Calculated results with some random noise added

| crystal | space group | case | theory | remark | result |
|---|---|---|---|---|---|
| 4H-silicon carbide | - | carbon–phosphorus complex (Cᵢ–P(C)) | approximate HSE06 hybrid DFT | P_C–C_i(0) is lower with its parts further apart | binding energy of the complex (> 0 is attractive) for neutral pair from neutral constituents 1.18 eV |
| α-quartz germanium dioxide | - | interstitial silver (Agᵢ) diffusion, q = +1 | approximate r2SCAN meta-GGA | - | migration barrier E_m in the [0 0 1] direction 0.16 eV |
| β-gallium oxide | - | magnesium–calcium complex (Mg(Ga)–Ca(Ga)) | approximate HSE06 hybrid DFT | - | binding energy of the complex (> 0 is attractive) for Ca(Ga)⁻ + Mg(Ga)⁰ -> (Ca(Ga)-Mg(Ga))⁻ 0.2 eV |
| low quartz (silica) | - | sodium–boron complex (Naᵢ–B(Si)) | approximate HSE06 hybrid DFT | the host may rearrange around B_Si–Na_i(-2); some electrons of B_Si–Na_i(-2) may be the host's own | (2-/0) charge transition level above the VBM 7.86 eV |
| monoclinic hafnium oxide | P2₁/c | calcium–barium complex (Ca(Hf)–Ba(Hf)) | approximate HSE06 hybrid DFT | the host may rearrange around Ba_Hf–Ca_Hf(+1); a lower state of Ba_Hf–Ca_Hf(+1) may be missing; the host may rearrange around Ba_Hf–Ca_Hf(0) | (0/+) charge transition level above the VBM 1.25 eV |
| corundum (alumina) | - | zirconium–titanium complex (Zr(Al)–Ti(Al)) | approximate HSE06 hybrid DFT | - | binding energy of the complex (> 0 is attractive) for p-type limit, E_F = E_v -0.63 eV |
| HfZrO4 | Pc | W on Hf's site next to a vacancy of O, an ordered alloy | approximate HSE06 hybrid DFT | some electrons of W_Hf–v_O(-4) may be the host's own; some electrons of W_Hf(-3) may be the host's own | binding energy of the complex (> 0 is attractive) for W(Hf)³⁻ + Vac(O)⁻ -> (W(Hf)-Vac(O))⁴⁻ 1.44 eV |
| wurtzite AlN | P63mc | O on N's site next to a vacancy of N | approximate HSE06 hybrid DFT | - | (2-/-) charge transition level above the VBM 5.51 eV |
| zinc-blende indium phosphide | - | phosphorus–magnesium complex (P(In)–Mg(In)) | approximate HSE06 hybrid DFT | - | binding energy of the complex (> 0 is attractive) for E_F = E_v + E_g/2 0.75 eV |
| bixbyite In2O3 | Ia-3 | Ga on In's site next to N on O's site | approximate HSE06 hybrid DFT | the host may rearrange around Ga_In–N_O(+4) | binding energy of the complex (> 0 is attractive) for Ga(In)⁰ + N(O)⁴⁺ -> (Ga(In)-N(O))⁴⁺ 0.56 eV |
| bixbyite yttrium oxide | - | vacancy–fluorine complex (Vac(O)–F(O)) | approximate HSE06 hybrid DFT | - | binding energy of the complex (> 0 is attractive) for E_F = E_v + E_g/2 -0.78 eV |
| zinc-blende ZnSe | F-43m | Li on Zn's site next to N on Se's site | approximate HSE06 hybrid DFT | - | binding energy of the complex (> 0 is attractive) for n-type limit, E_F = E_c -0.5 eV |
| h-BN | P63/mmc | N on B's site next to O on N's site | approximate HSE06 hybrid DFT | - | binding energy of the complex (> 0 is attractive) for neutral pair from neutral constituents 3.95 eV |
| A-lanthanum oxide | - | hydrogen–germanium complex (Hᵢ–Ge(La)) | approximate HSE06 hybrid DFT | the host may rearrange around Ge_La–H_i(0); the host may rearrange around Ge_La–H_i(-2) | (2-/0) charge transition level above the VBM 3.97 eV |
| zinc-blende gallium arsenide | - | hydrogen–vacancy complex (Hᵢ–Vac(Ga)) | approximate HSE06 hybrid DFT | v_Ga–H_i can rearrange into a lower defect; v_Ga can rearrange into a lower defect | binding energy of the complex (> 0 is attractive) for Vac(Ga)⁻ + Hᵢ⁺ -> (Vac(Ga)-Hᵢ)⁰ 1.82 eV |
| m-zirconia | - | hydrogen–hafnium complex (Hᵢ–Hf(Zr)) | approximate HSE06 hybrid DFT | - | binding energy of the complex (> 0 is attractive) for n-type limit, E_F = E_c -0.37 eV |
| diamond cubic silicon | Fd3̄m | oxygen–vacancy complex (Oᵢ–Vac(Si)) | approximate HSE06 hybrid DFT | - | binding energy of the complex (> 0 is attractive) for E_F = E_v + E_g/2 2.08 eV |
| carbon (C) | Fd3̄m | sulfur–aluminum complex (S(C)–Al(C)) | approximate HSE06 hybrid DFT | - | binding energy of the complex (> 0 is attractive) for Al(C)⁻ + S(C)²⁺ -> (Al(C)-S(C))⁺ 2.22 eV |
| InGaZnO4 | P2/m | Sn on In's site next to Zn on Ga's site, an ordered alloy | approximate HSE06 hybrid DFT | - | binding energy of the complex (> 0 is attractive) for p-type limit, E_F = E_v -0.17 eV |
| fcc iridium | - | diffusion of iridium-site palladium via iridium vacancies | approximate r2SCAN meta-GGA | - | migration energy (E_m) for three-dimensional transport 2.71 eV |
| orthorhombic yttrium fluoride | - | interstitial silicon (Siᵢ) diffusion, q = 0 | approximate r2SCAN meta-GGA | - | migration barrier E_m in the [0 1 0] direction 0.24 eV |
| hafnium silicate (HfSiO₄) | I4₁/amd | lanthanum–lanthanum complex (La(Hf)–La(Hf)) | approximate HSE06 hybrid DFT | - | binding energy of the complex (> 0 is attractive) for E_F = E_v + E_g/2 -0.01 eV |
| beta-Si3N4 | P63/m | B on Si's site next to Si on N's site | approximate HSE06 hybrid DFT | B_Si–Si_N can rearrange into a lower defect | binding energy of the complex (> 0 is attractive) for p-type limit, E_F = E_v 3.87 eV |
| zincite (zinc oxide) | - | vacancy–silicon complex (Vac(Zn)–Si(Zn)) | approximate HSE06 hybrid DFT | - | binding energy of the complex (> 0 is attractive) for Si(Zn)²⁺ + Vac(Zn)²⁻ -> (Si(Zn)-Vac(Zn))⁰ 1.89 eV |
| diamond-cubic germanium | Fd3̄m | oxygen–fluorine complex (Oᵢ–Fᵢ) | approximate HSE06 hybrid DFT | - | binding energy of the complex (> 0 is attractive) for n-type limit, E_F = E_c 0.53 eV |
| wurtzite gallium nitride | P6₃mc | vacancy–beryllium complex (Vac(Ga)–Be(Ga)) | approximate HSE06 hybrid DFT | Be_Ga–v_Ga(-4) may not be converged; Be_Ga–v_Ga can rearrange into a lower defect | (4-/3-) charge transition level above the VBM 3.88 eV |
| alpha-tin monoxide | - | yttrium–nitrogen complex (Y(Sn)–N(O)) | approximate HSE06 hybrid DFT | N_O–Y_Sn(0) has rearranged away from the named sites | binding energy of the complex (> 0 is attractive) for neutral pair from neutral constituents 0.92 eV |
| bulk 2H-molybdenum disulfide | - | interstitial germanium (Geᵢ) diffusion, q = 0 | approximate r2SCAN meta-GGA | r2SCAN's barrier changed by -0.16 eV from the smaller supercell to the larger, so it may not be converged in the cell's size | E_mig within the (0 0 1) plane 1.22 eV |